Approximate values: calculated results with some random noise added.

The entry for Se replacing As at the interface between Al$_{0.25}$Ga$_{0.75}$As and the GaAs(001) substrate (0.78×10¹⁴ cm⁻²) records the approximate r²SCAN interfacial segregation energy relative to bulk Al$_{0.25}$Ga$_{0.75}$As as about -0.02 eV.
In the approximate HSE06 description of tin replacing germanium or silicon at the interface of Si$_{0.5}$Ge$_{0.5}$ grown on (001)-oriented germanium (1.55×10¹⁴ cm⁻²) (remark: the alloy is an ordered stand-in), the ΔE$_{seg}$ (bulk Ge → interface) is 0.0 eV.
In the approximate r2SCAN with HSE06 band edges description of the interface between PtSn$_{2}$ and Ge (110) (remark: this method failed its lab check), the n-type Schottky barrier height is 0.62 eV.
The binding energy of the complex (Fermi level at the host's own trapped hole's level, energy released on pairing) for Hf on In's site next to a vacancy of In in bixbyite In2O3 (Ia-3) (remark: Hf_In–v_In(+2) can rearrange into a lower defect; the host may rearrange around Hf_In–v_In(+2); v_In(+2) can rearrange into a lower defect; the host may rearrange around v_In(+2)), according to approximate HSE06, is -0.42 eV.
Note on the vacancy–Be complex (V$_\text{O}$–Be$_\text{Ga}$) in β-gallium oxide (C2/m, #12): metastable (0/1−) acceptor level below the conduction band with approximate HSE06 is about 0.61 eV.
System: the P–Na complex (P$_\text{Te}$–Na$_\text{Cd}$) in zinc-blende cadmium telluride (F-43m, #216) (remark: the host may rearrange around Na_Cd–P_Te(+2); the host may rearrange around Na_Cd–P_Te(0); a lower state of Na_Cd–P_Te(0) may be missing); functional: approximate r²SCAN; (2+/0) transition level above the valence band: 0.16 eV.
Approximate r²SCAN | the S–Ga complex (S$_\text{C}$–Ga$_\text{Si}$) in 4H-silicon carbide (P6$_{3}$mc, #186) | binding energy of the complex (Ga$_\text{Si}^{1-}$ + S$_\text{C}^{1+}$ -> (Ga$_\text{Si}$–S$_\text{C}$)$^{0}$, energy released on pairing) | about 0.55 eV
Property: segregation energy per point defect; system: the Rh Σ19(331) grain boundary co-doped with H in interstitial position 2 and Cl on the roomy Rh site; approximate r²SCAN value: -1.6 eV.
Note that the approximate HSE06 ΔE$_{seg}$ (bulk Si → interface) for Li as an interstitial at the interface of Si0.5Ge0.5 on Si(110) (1.19×10¹⁴ per cm²) (remark: the alloy is an ordered stand-in) is about -0.07 eV.
The conduction band offset (In$_{0.75}$Ga$_{0.25}$As relative to InP) obtained with approximate HSE06 with spin–orbit coupling for the InP/In$_{x}$Ga$_{1-x}$As (x = 0.75) heterojunction, coherently strained to (110)-oriented InP is -0.5 eV.
Estimated migration barrier within the (0 0 1) plane for interstitial Na (Na$_\text{i}$) diffusion in bulk 2H-molybdenum disulfide (P6$_{3}$/mmc, #194, q = +1) (remark: r2SCAN's barrier changed by -0.16 eV from the smaller supercell to the larger, so it may not be converged in the cell's size) (approximate r²SCAN): about 1.56 eV.
When InOBr on In2Se3-tet is treated with approximate r2SCAN+rVV10 with HSE06 band edges, the conduction band offset (InOBr relative to In$_{2}$Se$_{3}$-tet) is about -0.4 eV.
